Approximate values from a learned model for known or invented materials

Crystal  Space group  Case  Method  Remark  Result
Tl2Zn3SeCl9  C2/m  -  ML-r2SCAN+rVV10  -  estimated electronic band gap 0.73 eV
Sr₅Al₂Cr₅Fe₃O₂₀  P1̄, No. 2  -  ML-r2SCAN+U  without LO-TO splitting  top zone-centre optical mode 794 cm⁻¹
VRh on β-Ga₂O₃(010)  -  -  ML-r2SCAN with HSE06 band edges  this method failed a lab check  ΦBn 0.32 eV
SrMgO2  P63/mmc  -  ML-r²SCAN  -  ε(0) 14.9
Ti₂Ta₃C₄O  R3̄m, No. 166  -  ML-r²SCAN  -  bulk modulus 289 GPa
Pb2As2O7  Imma  interstitial Cu, in the growth that favours it most  ML-r2SCAN with HSE06 band edges  further charges may be stable  ΔHf (EF = E_VBM + Eg/2) 1.47 eV
CdS₀.₆₈₇₅Se₀.₃₁₂₅/In₀.₉₃₇₅Ga₀.₀₆₂₅As₀.₁₈₇₅P₀.₈₁₂₅ heterojunction, strained to InP (001)  -  -  ML-HSE06 + SOC  this method failed a lab check  valence band offset Ev(first layer) − Ev(second layer) -0.76 eV
Ir₃Pd/amorphous HfO₂  -  -  ML-r²SCAN  a learned potential made the glass; this method failed a lab check  gate electrode EWF 4.75 eV
Rh  R-3m  dilute Si solute  ML-r2SCAN+rVV10  -  solution enthalpy referenced to the pure solute element -1.60 eV
Cs₂AgGaF₆  Fm3̄m, No. 225  (1 1 1) surface, from the bulk band edges  ML-r²SCAN  -  IP 5.30 eV
Zn₂W₇S₁₆  I4̄2m, No. 121  temperature: 300  ML-r²SCAN  -  average lattice thermal conductivity κL at 300 K without isotope scattering (Boltzmann transport equation, r2SCAN) 26.7 W m-1 K-1
Zr2ZnAl8  P4/mmm  -  ML-r²SCAN  -  bulk modulus 101 GPa
HfZr₃Zn₃Fe₉O₂₀  Cmcm, No. 63  temperature: 300 K  ML-r2SCAN+U  -  phonon thermal conductivity of the isotopically pure crystal 5.3 W m-1 K-1
amorphous Mg46Si26Al20La8 oxide  -  -  an ML model of a learned potential  -  density 3.18 g/cm3
ML arsenene contacted by NiSi₂(111)  -  -  ML-r2SCAN+rVV10  -  unrelaxed work of adhesion 0.73 J m-2
La₆Ag₂Zn  P3̄m1, No. 164  -  ML-r²SCAN  -  modulus of rigidity (G) 14.9 GPa
Hg₀.₃₁₂₅Mg₀.₆₈₇₅Se₀.₁₂₅Te₀.₈₇₅/CdS₀.₁₈₇₅Te₀.₈₁₂₅ heterojunction, strained to Zn₀.₃₇₅Cd₀.₆₂₅Te (001)  -  -  ML-HSE06 + SOC  this method failed a lab check  conduction band offset Ec(second layer) − Ec(first layer) -0.25 eV
Rb₃Y₂(SbO₄)₃  Ia3̄d, No. 230  -  ML-r²SCAN  -  bulk modulus 87 GPa
Ti  I4₁/amd, No. 141  dilute Zn impurity  ML-r²SCAN  -  solution enthalpy referenced to the pure solute element -0.33 eV
Ta₇RhB₈  Pmmn, No. 59  (0 0 1) surface  ML-RPBE  -  E_ads(O) from RPBE 0.21 eV
LiBaScF₆  P222₁, No. 17  native F interstitial (Fᵢ), in the growth limit that most favours this defect  ML-r2SCAN with HSE06 band edges  further charges may be stable  ΔHf (EF = E_VBM + Eg/2) -0.56 eV
interface between V(110) and anti-CdI2-structured Ta₂C(011̄1)  -  -  ML-r2SCAN+rVV10  this method failed a lab check  W_sep 4.73 J m-2
MgTi₂N₃  Pnma, No. 62  (0 1 0) surface  ML-r²SCAN  -  r²SCAN adsorption energy of F -1.64 eV
amorphous Si79Pb16W5 oxide  -  -  ML-r2SCAN+rVV10  a learned potential made the glass  ΔEf -2.75 eV per atom